crystal & functional & remark & formation energy [eV/atom] \\
\hline
non-crystalline Si$_{0.56}$Y$_{0.3}$Al$_{0.14}$O$_{0.927}$N$_{0.568}$ & ML-r2SCAN meta-GGA & a learned potential made the glass & -2.46 \\
amorphous Ti oxynitride with 28% N & ML-r2SCAN meta-GGA & a learned potential made the glass & -2.00 \\
non-crystalline Si$_{7}$As$_{13}$Te$_{42}$Se$_{38}$ & ML-r²SCAN+D3 & a learned potential made the glass & -0.01 \\
non-crystalline 68.2SiO$_{2}$·11.7Al$_{2}$O$_{3}$·20.1SrO & ML-r2SCAN meta-GGA & a learned potential made the glass & -3.07 \\
non-crystalline 64.1TiO$_{2}$·8.7La$_{2}$O$_{3}$·15.2MgO·12SiO$_{2}$ & ML-r2SCAN meta-GGA & a learned potential made the glass & -3.07 \\
amorphous Au77Ta23 oxynitride with 11% N & ML-r2SCAN meta-GGA & a learned potential made the glass & -1.49 \\
amorphous Sb51Mg29Ti10Ta10 oxide & ML-r2SCAN meta-GGA & a learned potential made the glass & -2.35 \\
amorphous Ti42Sc37La16Si5 oxide & ML-r2SCAN meta-GGA & a learned potential made the glass & -3.26 \\
amorphous Ge20As14Te66 & ML-r²SCAN+D3 & a learned potential made the glass & 0.09 \\
non-crystalline Ge$_{12}$As$_{24}$Te$_{20}$Se$_{44}$ & ML-r²SCAN+D3 & a learned potential made the glass & -0.03 \\
non-crystalline Si$_{7}$As$_{46}$Te$_{23}$Se$_{24}$ & ML-r²SCAN+D3 & a learned potential made the glass & 0.02 \\
non-crystalline Ge$_{18}$Sb$_{9}$Te$_{30}$S$_{43}$ & ML-r²SCAN+D3 & a learned potential made the glass & -0.13 \\